At the ML model of a dielectric-dependent hybrid+SOC level, an AgNbO₃/K₀.₅Ag₀.₅Ta₀.₂₅Nb₀.₇₅O₃ heterostructure grown on NaSbO₃(001) (remark: this method failed a lab check) shows a VBO (first layer − the second layer) of 0.49 eV. According to ML-DFT (r2SCAN), HfC on Si(001) has an interfacial energy of 1.46 J/m2. According to ML-r2SCAN+rVV10, Rb₂SiO₃(11-1) surface (space group #12) has a VBM depth below vacuum of 3.73 eV. According to ML-r2SCAN with HSE06 band edges, Cr3Ga on Si(111) (remark: this method failed a lab check) has an n-type SBH of 0.44 eV. According to ML-hybrid DFT (HSE06), Mn₂BN₂I(10-1) surface (space group #11) (from the bulk band edges) has a VBM depth below vacuum of 5.81 eV. According to an ML model of a dielectric-dependent hybrid+SOC, a KTaO₃/SrHfₓTi₁₋ₓO₃ (x = 0.25) heterostructure grown on PrScO₃(001) (remark: this method failed a lab check) has a VBO (first layer − the second layer) of -0.14 eV. At the ML-r2SCAN+D3 level, amorphous Ge34Ga10Te38As18 (remark: a learned potential made the glass) shows an estimated band gap (tail states excluded) of 1.10 eV. According to ML-DFT (r2SCAN), ScNbMg₂ (space group #65) has a shear modulus of elasticity of 31.7 GPa. According to ML-hybrid DFT (HSE06), Gd₃ScO₆ (space group #2) has an estimated VBM–CBM gap of 5.46 eV. At the ML-r2SCAN+rVV10 level, CuPd(110) on TaN(001) (rock salt structure) (remark: this method failed a lab check) shows a reversible work per unit area to separate the interface into two free surfaces of 3.08 J/m2. According to ML-r2SCAN+U, NaPuMo₂O₈ (space group #82) (remark: without LO-TO splitting) has a highest optical phonon frequency at Γ of 891 cm⁻¹. According to ML-r2SCAN+rVV10, Sr₉HfZr₂ (space group #156) has a heat of formation of 0.16 eV atom⁻¹.